Estimates, from a fitted model

Each compound, then its ML-estimated bandgap [electron volts]
TbNaSiS4: 3.49
Pb0.92In0.08S: 0.80
YFe4Cu2.4Zn0.6O12: 0.69
WSiTe3: 0.38
ZnAg2SiTe4: 1.60
orthorhombic C16.92Al1.08H42Bi2I9N3 (space group Pnma): 1.79
GeAlSbO4: 3.15
EuSmAgSe3: 1.69
Ca2Dy4Mg2WO13: 3.89
Ag0.05Cs0.95TaO3: 3.64
Sb0.95Nb0.05O3: 3.36
Na2Mg0.98Zn0.02SiO4: 5.81
NaYbS1.84O0.16: 2.73
Sr2SmAl0.1In0.9Se5: 2.31
LiBr0.33Cl0.67: 8.03
Rb2SiCdSe4: 2.73
Rb4Tl2Pb2O5: 2.32
PtBr2: 1.87
Ge0.04Mn0.96Se: 2.87
VTe0.7W0.3O4: 2.03
CuI2: 1.48
Mg0.92Zn0.08WO4: 4.11
Ag2InTlSe3: 1.23
BaTb1.5Dy0.5Te4 (space group Pnma): 1.26
Cs1.6Rb0.4MgSn3S8: 2.60
ClNdTe: 1.68
RbScTe0.01Se1.99O6: 5.01
Al2GeS: 1.80
BaTe0.9972I0.0028: 3.40
tetragonal Ba0.99Zn0.01MoO4 (space group I41/a): 4.44
K4LiP2Cl3O13: 6.68
Pb3As2S8: 1.86